ML-HSE gives Sr24W7MoO48 [Fm-3m] an estimated band gap of 3.74 eV. ML-r2SCAN+rVV10 with HSE06 band edges predicts that Pa-3 CuS2(100) on P-421m BaTe3(100) (remark: this method failed a lab check) has an n-SBH of 0.71 eV. ML-r²SCAN predicts that Be3W on a-Al2O3, with 4.5 interfacial O atoms per nm² (remark: a learned potential made the glass; this method failed a lab check) has an effective metal work function of 4.01 eV. ML-r2SCANh predicts that WO9S2 [P2_1/c] has a static relative permittivity of 5.63. ML-r2SCAN+rVV10 on a learned potential's paths gives migration of the O vacancy in Bi2OS2 [P4/nmm] (ion charge: -2, path: the easiest) a migration energy ΔE_m of 0.47 eV. an ML model of a dielectric-dependent hybrid with spin–orbit coupling gives a Sr0.5Pb0.5Sn0.75Ti0.25O3/CaSnO3 heterostructure grown on GdScO3(001) (remark: this method failed a lab check) an E_v(first layer) - E_v(second layer) of 1.42 eV. an ML model of a dielectric-dependent hybrid with spin–orbit coupling gives a β-AlIn0.25Ga0.75O3/β-Al1.5In0.25Ga0.25O3 heterostructure grown on β-Al0.75Ga1.25O3(001) (remark: this method failed a lab check) an E_c(second layer) - E_c(first layer) of 0.35 eV. ML-r²SCAN predicts that Cr2Pa4Zr2N7 [C222_1] has a shear modulus G of 123 GPa.